ML-r2SCAN with HSE06 band edges gives cadmium at the silver position (CdAg) in AgO₂Rh (space group R3̄m, rhombohedral) (optimal growth conditions for forming the defect) (remark: further charges may be stable) a defect formation energy with EF halfway between the VBM and CBM of 1.62 eV.
ML-r2SCAN with HSE06 band edges predicts that Cl on O's site in KBaYSi2O7 (space group P21/c) (in the growth that favours it most) (remark: further charges may be stable) has a defect formation energy with EF halfway between the VBM and CBM of 1.73 eV.
ML-r2SCAN+rVV10 with HSE06 band edges gives a manganese monovacancy (VMn) in CoLiMnRbSe₃ (space group C2/m, monoclinic) (optimal growth conditions for forming the defect) (remark: further charges may be stable) a defect formation energy with EF halfway between the VBM and CBM of 0.62 eV.
ML-r2SCAN with HSE06 band edges predicts that Mg on Li's site in Li2Ti6O13 (space group C2/m) (in the growth that favours it most) (remark: further charges may be stable) has a defect formation energy with EF halfway between the VBM and CBM of -1.03 eV.
ML-r2SCAN with HSE06 band edges gives hydrogen in an interstitial position (Hᵢ) in copper indium oxide (space group R3̄m, rhombohedral) (optimal growth conditions for forming the defect) (remark: further charges may be stable) a defect formation energy with EF halfway between the VBM and CBM of 1.46 eV.
ML-r2SCAN+rVV10 with HSE06 band edges predicts that oxygen at the arsenic position (OAs) in As₂GaIn (space group I4̄2d, tetragonal) (optimal growth conditions for forming the defect) (remark: further charges may be stable) has a defect formation energy with EF halfway between the VBM and CBM of 1.72 eV.
ML-r2SCAN+rVV10 with HSE06 band edges predicts that aluminum at the silicon position (AlSi) in Ge₂S₆Si (space group R3̄m, rhombohedral) (optimal growth conditions for forming the defect) (remark: further charges may be stable) has a defect formation energy with EF halfway between the VBM and CBM of 0.36 eV.
ML-r2SCAN with HSE06 band edges gives O vacancy in YSc(BO3)2 (space group R-3) (in the growth that favours it most) (remark: further charges may be stable) a defect formation energy with EF halfway between the VBM and CBM of 1.60 eV.
ML-r2SCAN with HSE06 band edges predicts that rhodium at the lanthanum position (RhLa) in lanthanum mononitride (space group Fm3̄m, cubic) (optimal growth conditions for forming the defect) (remark: further charges may be stable) has a defect formation energy with EF halfway between the VBM and CBM of 3.29 eV.
an ML model of the study of a defect (r2SCAN, against HSE06's band edges) predicts that hydrogen in an interstitial position (Hᵢ) in Ga₃IrO₆ (space group R3̄, rhombohedral) (remark: further charges may be stable) has a defect formation enthalpy at mid-gap EF under the growth conditions most favourable to the defect of 1.72 eV.
ML-r2SCAN+rVV10 with HSE06 band edges predicts that I on Se's site in CdSe (space group F-43m) (in the growth that favours it most) (remark: further charges may be stable) has a defect formation energy with EF halfway between the VBM and CBM of -0.12 eV.
ML-r2SCAN with HSE06 band edges gives a native gallium interstitial (Gaᵢ) in BF₁₂Ga₃ (space group P2/m, monoclinic) (optimal growth conditions for forming the defect) (remark: further charges may be stable) a defect formation energy with EF halfway between the VBM and CBM of 0.10 eV.